Estimates, from a fitted model

compound | ML-estimated Debye temperature [K]
SrPRh3 = 270
Ag2 B10 H6 O19 = 410
Be33 Pd16 Yb4 = 420
Pt1 Si1 Yb1 = 230
Ba<sub>0.92</sub>Sn<sub>4.6</sub>Sb<sub>7.4</sub>Pt<sub>4</sub> = 220
Ni0.09Pt0.91 = 250
Na2 O1 Rh2 Sb2 = 220
Na<sub>2</sub>Au<sub>0.92</sub>Si<sub>0.08</sub>As = 190
Ir<sub>1.94</sub>Ga<sub>0.06</sub>Ni = 380
B2 C1 Mg1 = 970
C<sub>0.05</sub>Ti<sub>4.95</sub>Si<sub>3</sub>O = 620
Ga1 Nb1 O7 Tm2 = 460
cubic CuRh<sub>2</sub>S<sub>3.2</sub>Se<sub>0.8</sub> (Fd-3m) = 260
Al2 Be3 Ge6 O18 = 600
Fe<sub>0.34</sub>Co<sub>0.66</sub>Sb<sub>2</sub>S<sub>4</sub> = 240
Ag0.96Cu0.04Te2 = 160
Mg<sub>4.8</sub>Ag<sub>1.2</sub>Ni<sub>16</sub>Si<sub>7</sub> = 410
Ir<sub>0.6164</sub>C<sub>0.0536</sub>S<sub>2</sub> = 330
La1 Rh4 Zn1 = 290
Bi<sub>1.08</sub>Sb<sub>0.92</sub>Pt = 230
cubic Bi1 Rh3 (Pm-3m) = 270
As2 La1 Pt2 = 240
Ag1 Cu4 Sc1 = 310
TbOs4Sn12 = 260
Co1 Ge3 Sr1 = 310
orthorhombic Ga<sub>0.6</sub>Si<sub>0.4</sub> (Cmce) = 360
trigonal Ag2 Bi4 Pt3 (P31m) = 150
O3 Sr7 = 190
Ca<sub>0.99</sub>Eu<sub>0.01</sub>Sb<sub>2</sub> = 220
As4 Eu3 Si2 = 250
Ge4 Rh6 Yb1 = 320
Cd1 Lu1 Rh10 Sm3 = 270